Properties predicted by machine learning.

Formula	Space group	Case	Functional	Result
AgTe7Ir2Pd4	Amm2	-	ML-r2SCAN+rVV10	DOS at EF 0.460 per eV per atom
trigonal Ba4CaSO7	P-3m1	at 300 K	ML-r2SCAN+U+rVV10	κph 1.84 W/mK